Output of a DFT surrogate for materials that may not exist (not simulated directly):

CaSc2As2O7 in R32
functional: ML-r2SCAN shifted to the HSE06 gap
threshold energy for direct absorption of 1 per micrometer: 5.37 eV